Estimates for ideal, clean interfaces

crystal & method & remark & work of separation [J/m²] \\
\hline
Immm Nb₃B₄ (001)/Fm3̄m MgO (100) interface & surrogate r²SCAN+rVV10 & this method failed a lab check: work of separation & 0.63 \\
I4/mcm Ta₂B (101)/P6₃/mmc Ti (0001) interface & surrogate r²SCAN+rVV10 & - & 4.82 \\
R-3m PtCoO2(0001) on P4/nmm LaCuOS(001) & surrogate r²SCAN+rVV10 & this method failed a lab check: work of separation & 2.57 \\
P4₂/mnm TaO₂ (110)/Fd3̄m ZnAl₂S₄ (100) interface & surrogate r²SCAN+rVV10 & this method failed a lab check: work of separation & 1.47 \\
Fm-3m Cu(111) on P-62m Pd2Si(10-10) & surrogate r²SCAN+rVV10 & - & 3.09 \\
P4/mmm FeNi (100)/P3₁21 BeF₂ (101̄0) interface & surrogate r²SCAN+rVV10 & this method failed a lab check: work of separation & 0.78 \\
R-3m Sr3P2O8(01-12) on Fm-3m KCl(100) & surrogate r²SCAN+rVV10 & - & 0.42 \\
Fm3̄m Pd (111)/P4/nmm CuMnAs (001) interface & surrogate r²SCAN+rVV10 & - & 3.94 \\
Pt₃Sn (111)/ZrO₂ (101) (tetragonal zirconia type) interface & surrogate r²SCAN+rVV10 & this method failed a lab check: a work of adhesion's change between two substrates & 0.93 \\
Pm3̄m ScPt (111)/Fd3̄m ZrW₂ (111) interface & surrogate r²SCAN+rVV10 & - & 4.1 \\
I4̄2d CuInS₂ (110)/R3̄ CaSnO₃ (101̄4) interface & surrogate r²SCAN+rVV10 & - & 1.09 \\
Pm-3m TiTc(110) on I-42d CuGaSe2(101) & surrogate r²SCAN+rVV10 & this method failed a lab check: work of separation & 2.23 \\
P6/mmm YSi₂ (101̄1)/Fm3̄m GeTe (111) interface & surrogate r²SCAN+rVV10 & this method failed a lab check: work of separation & 0.76 \\
Cmcm ZrSi2(010) on Fm-3m Au(100) & surrogate r²SCAN+rVV10 & - & 2.95 \\
P4/mmm MnIr (112)/R3̄m Sb₂Te₃ (0001) interface & surrogate r²SCAN+rVV10 & this method failed a lab check: work of separation & 1.75 \\
I4/mcm Ba₃TiS₅ (001)/Pm3̄m CsBr (100) interface & surrogate r²SCAN+rVV10 & - & 0.67 \\
Pnma YCrO3(001) on F-43m ScPtSb(110) & surrogate r²SCAN+rVV10 & - & 1.8 \\
Fd-3m LaPt2(110) on P-6m2 WC(11-20) & surrogate r²SCAN+rVV10 & - & 3.54 \\
P6₃/mmc NbSe₂ (0001)/R3̄m KNdS₂ (0001) interface & surrogate r²SCAN+rVV10 & this method failed a lab check: work of separation & 0.36 \\
Pm3̄m FeNi₃ (111)/Pm3̄m SrHg (111) interface & surrogate r²SCAN+rVV10 & - & 2.23 \\
P6₃/mmc Ru₂B₃ (101̄2)/Pmmn Ag₃Sn (001) interface & surrogate r²SCAN+rVV10 & - & 2.79 \\
RuAl (110)/CrB-type YSi (010) interface & surrogate r²SCAN+rVV10 & this method has passed no lab check, and failed one on pairs that react & 2.84 \\
Pnma Ru2Si(100) on R-3m RbLaSe2(11-20) & surrogate r²SCAN+rVV10 & this method failed a lab check: work of separation & 1.63 \\
R3̄m PtCoO₂ (0001)/P3̄m1 SrMg₂Bi₂ (0001) interface & surrogate r²SCAN+rVV10 & this method failed a lab check: work of separation & 3.07 \\